Estimates, from a fitted model

- BaFe2Cl8: ML-estimated heat of formation ~ -1.53 eV per atom

Sn0.9824Te0.6Ge0.4 has an ML-estimated enthalpy of formation of approximately -0.18 eV/atom.